These calculated values have been blurred a little, so none is exact

Calculations on the (C_{Ga}–F_{N}) defect complex in wurtzite GaN with approximate DFT-HSE06 yield a (2+/3+) defect level below the bottom of the conduction band of 0.68 eV. Calculations on Hf on La's site next to a vacancy of La in hexagonal La2O3 in P-3m1 with approximate DFT-HSE06 yield a (0/1+) defect level below the bottom of the conduction band of 4.66 eV. With approximate DFT-HSE06, we obtain for the (Al_{Hf}–Zr_{Hf}) defect complex in baddeleyite-type HfO2 a (1−/0) defect level below the bottom of the conduction band of 4.98 eV. With approximate DFT-HSE06, we obtain for the (N_{O}–Zr_{Al}) defect complex in alpha-Al2O3 a (1−/0) defect level below the bottom of the conduction band of 0.72 eV. Calculations on the (Ga_{Hf}–Y_{Hf}) defect complex in monoclinic ordered Hf0.5Zr0.5O2 in Pc (an ordered alloy) with approximate DFT-HSE06 (remark: the host may rearrange around Ga_Hf–Y_Hf(0)) yield a (1−/0) defect level below the bottom of the conduction band of 4.68 eV.